Estimated by a model fitted to DFT

Q: What does ML-estimated HSE06 give for a Hf–N defect pair (Hf_i–N_O) in ferroelectric orthorhombic hafnium oxide?
A: The pair binding energy for neutral pair from neutral constituents (isolated defects minus complex) is 3.43 eV.

Q: What does estimated HSE06 give for a Sb–C defect pair (Sb_Ga–C_N) in wurtzite gallium nitride in P63mc?
A: The pair binding energy for C_N^{-1} + Sb_Ga^{+2} → (C_N-Sb_Ga)^{+1} (isolated defects minus complex) is 1.55 eV.

Q: What does ML-HSE06 give for a Sc–C defect pair (Sc_Si–C_Si) in α-quartz silica in P3221?
A: The pair binding energy for C_Si^{+1} + Sc_Si^{0} → (C_Si-Sc_Si)^{+1} (isolated defects minus complex) is 1.35 eV.

Q: What does ML-estimated HSE06 give for a Be–Al defect pair (Be_i–Al_Si) in 4H-silicon carbide in P63mc?
A: The pair binding energy for Fermi energy at mid-gap (isolated defects minus complex) is 1.57 eV.